Surrogate-model predictions

estimated DFT-r2SCAN run on Si2N2O [Cmc21], Ru migration by the interstitial mechanism, orthorhombic, charge +1 finished: migration barrier = 0.64 eV
surrogate DFT-r2SCAN run on Ta [Im-3m], O migration by the vacancy mechanism, bcc, on Ta's site, paired with a vacancy of Ta finished: migration barrier = 0.98 eV
ML-DFT-HSE06 run on zinc-blende ZnS, Vac_Zn-mediated Si_Zn diffusion, charge state 0 finished: migration barrier = 2.2 eV
ML-predicted DFT-r2SCAN run on hexagonal boron nitride, Pd_i diffusion, charge state +2 finished: migration barrier = 0.55 eV
estimated DFT-r2SCAN run on tetragonal zirconia, Co_i diffusion, charge state +3 finished: migration barrier = 2.63 eV
ML-estimated DFT-r2SCAN run on C54 titanium disilicide, Vac_Si-mediated Mo_Si diffusion finished: migration barrier = 1.6 eV
surrogate DFT-r2SCAN run on wurtzite beryllium oxide, Cr_i diffusion, charge state 0 finished: migration barrier = 1.18 eV
ML-predicted DFT-r2SCAN run on rhombohedral yttrium oxyfluoride, Br_i diffusion, charge state +1 finished: migration barrier = 1.1 eV
ML-DFT-r2SCAN run on diamond-cubic carbon, Vac_C-mediated S_C diffusion, charge state -2 finished: migration barrier = 7.55 eV
ML-DFT-HSE06 run on corundum alumina, Mn_i diffusion, charge state +4 finished: migration barrier = 3.65 eV
ML-estimated DFT-r2SCAN run on zinc-blende indium phosphide, Ge_i diffusion, charge state 0 finished: migration barrier = 0.8 eV
estimated DFT-r2SCAN run on orthorhombic nickel monosilicide, F_i diffusion finished: migration barrier = 0.55 eV
ML-DFT-r2SCAN run on hexagonal lanthanum oxide, Vac_O-mediated Si_O diffusion, charge state +2 finished: migration barrier = 1.74 eV
ML-estimated DFT-r2SCAN run on wurtzite zinc oxide, Re_i diffusion, charge state +1 finished: migration barrier = 1.32 eV
estimated DFT-HSE06 run on AlAs [F-43m], Au migration by the interstitial mechanism, zinc-blende, charge -1 finished: migration barrier = 0.75 eV
ML-predicted DFT-r2SCAN run on bulk 2H-tungsten disulfide, Zr_i diffusion, charge state +1 finished: migration barrier = 1.69 eV
estimated DFT-r2SCAN run on GeO2 [P3121], P migration by the interstitial mechanism, α-quartz, charge +1 finished: migration barrier = 1.21 eV
surrogate DFT-r2SCAN run on bulk 2H-tungsten diselenide, Lu_i diffusion, charge state +3 finished: migration barrier = 1.62 eV
ML-estimated DFT-r2SCAN run on zircon-type ZrSiO4, Vac_O-mediated C_O diffusion, charge state 0 finished: migration barrier = 2.58 eV
ML-estimated DFT-HSE06 run on zinc-blende boron arsenide, Au_i diffusion, charge state -1 finished: migration barrier = 1.47 eV
ML-estimated DFT-r2SCAN run on SiC [P63mc], vanadium migration by the interstitial mechanism, 4H, charge +3 finished: migration barrier = 2.92 eV
ML-predicted DFT-HSE06 run on bixbyite scandium oxide, Sb_i diffusion, charge state +5 finished: migration barrier = 2.51 eV
ML-DFT-HSE06 run on rock-salt magnesium oxide, Na_i diffusion, charge state +1 finished: migration barrier = 1.15 eV
surrogate DFT-r2SCAN run on rhombohedral lanthanum aluminate, W_i diffusion, charge state +1 finished: migration barrier = 1.68 eV